* BaAg3F6 [Cmmm]: ML-r2SCAN+rVV10 shear elastic modulus 10 GPa
* HfZrSi2 [Amm2]: ML-r2SCAN shear elastic modulus 102 GPa
* Ba3NbO6 [Pnna]: ML-r2SCAN shear elastic modulus 32 GPa
* Sr$_{3}$SiP$_{4}$ [Pnma]: ML-r2SCAN shear elastic modulus 32 GPa
* Al$_{4}$GeSe$_{3}$S [P1]: ML-r2SCAN+rVV10 shear elastic modulus 29 GPa
* Ba12Zr3Ga2Au [P4/mmm]: ML-PBEsol shear elastic modulus 9 GPa
* Ca$_{5}$Te$_{3}$ [P6$_{3}$/mcm]: ML-r2SCAN+rVV10 shear elastic modulus 22 GPa
* ThIr2Si2 [P4/nmm]: ML-r2SCAN shear elastic modulus 86 GPa